ML-r²SCAN gives a KO14Rb5Sb2(10-10) slab in P63mc a VBM depth below vacuum of 3.69 eV. ML-r²SCAN gives a Mg2N3V(100) slab in C2/m a VBM depth below vacuum of 4.23 eV. ML-r2SCAN+rVV10 predicts that the (10-10) surface of BaPb2O3 in P-3 has a VBM depth below vacuum of 4.59 eV. ML-r²SCAN gives a LuO8TlW2(11-1) slab in C2/c a VBM depth below vacuum of 7.13 eV. ML-r2SCAN+U gives an O6SbTiTl(110) slab in P42nm a VBM depth below vacuum of 7.61 eV. ML-r2SCAN+U predicts that a Cu2O5Si2(010) slab in Ccc2 has a VBM depth below vacuum of 5.75 eV. ML-r2SCAN+rVV10 predicts that a CaO5Sr3(010) slab in Pc has a VBM depth below vacuum of 3.43 eV. ML-r²SCAN gives a KP4Rb3(110) slab in P4/mcc a VBM depth below vacuum of 1.78 eV.